These notes report only estimates from a machine-learned model of what the named methods would give, not calculations or measurements. Some random noise has been added.

In surrogate r²SCAN, the segregation energy (energy change on moving the dopant from inside the semiconductor to its most stable interface site) associated with the Al interstitial at the plane of contact between amorphous Al₀.₆Ti₀.₄O₁.₇ and Si(001) (remark: an idealized interface; a learned potential made the glass) is about -2.5 eV.
Here the capture energy (drop in energy on adding one neutral interstitial to the neutral cluster) for a single H interstitial added to a cluster of one B substituted next to a vacancy in Ge is given by surrogate HSE06 as 2.9 eV.
The short answer is that the surrogate r²SCAN interfacial work of separation for TiN(110) (rock salt type) coated with Ca(111), with 6.9 H atoms per square nanometre at the boundary (remark: not checked against measurements) is about 2.9 J/m^2.
For H at the Sb position neighboring S in an interstitial position in zincblende gallium(III) antimonide (F-43m, cubic), the surrogate HSE06 Eb (positive means attraction) for neutral defects is 3.3 eV.
System: C at a site normally held by Ge placed at the Ca₅Si₃-on-Ge(111) interface (remark: an idealized interface); functional: surrogate r²SCAN; segregation energy: -0.4 eV.
Going by surrogate r²SCAN, the interfacial work of separation for the Ir(111)/ZrO₂(111) (baddeleyite structure) interface with 2.0 C atoms per square nanometre (remark: not checked against measurements) should be 0.71 J/m^2.
Next is B on Si's site next to Sb on O's site in α-quartz SiO2 (P3221), where surrogate HSE06 puts the complex binding energy (positive means attraction) for neutral pair from neutral constituents at 3.0 eV.
Question: For gold at an interstitial site neighboring scandium at an interstitial site in zinc-blende ZnS (F-43m, no. 216), what is the binding energy (positive if they attract) (between neutral defects) in surrogate HSE06? Answer: 2.4 eV.
At the surrogate r2SCAN+rVV10 level, the separation energy per unit area (after relaxation, impurity kept on the side that minimizes the energy) for Zn(0001) bonded to C-ended WC(0001) (tungsten carbide type) with 3.9e14 H atoms per square centimetre in between (remark: this method has passed no lab check, and failed one on pairs that react) is 2.0 J/m^2.
At the surrogate HSE06 level, the binding energy (positive if they attract) (between neutral defects) for a W–Sr defect pair (W_i–Sr_Ge) in tetragonal GeO2 is 5.7 eV.
